Estimates for ideal, clean interfaces

{"compound": "MAX-phase Zr2InN (0001)/monoclinic Hf2Te (100)", "method": "surrogate r2SCAN+rVV10", "work of separation [J/m²]": 2.5}
{"compound": "antiperovskite Ti3AlN (100)/fcc Rh (100)", "method": "surrogate r2SCAN+rVV10", "work of separation [J/m²]": 5.1}